Estimated by a model fitted to DFT

According to ML-r²SCAN+rVV10, ScB2 (10-11) grown on Cu2SnTe3 (010) has a work of separation of 1.6 J/m^2.